# A fitted model's guesses for materials that may not exist

When the a-SiO₂/a-HfO₂ interface with Mo–Mg oxide interlayer (cation ratio 75:25) is calculated with ML-r²SCAN (remark: a learned potential made the glass; this method failed a lab check; the HfO2 is largely crystalline), the ΔVth is -0.246 V.
When amorphous SiO2/HfO2 with an oxide layer of 75% Nd and 25% Dy is calculated with ML-r²SCAN (remark: a learned potential made the glass; this method failed a lab check; the HfO2 is largely crystalline), the ΔVth is -0.538 V.
When the a-SiO₂/a-HfO₂ interface with V–Nb oxide interlayer (cation ratio 75:25) is calculated with ML-r²SCAN (remark: a learned potential made the glass; this method failed a lab check; the HfO2 is largely crystalline), the ΔVth is -0.245 V.
When the a-SiO₂/a-HfO₂ interface with Gd–Ra oxide interlayer (cation ratio 75:25) is calculated with ML-r²SCAN (remark: a learned potential made the glass; this method failed a lab check; the HfO2 is largely crystalline), the ΔVth is -0.667 V.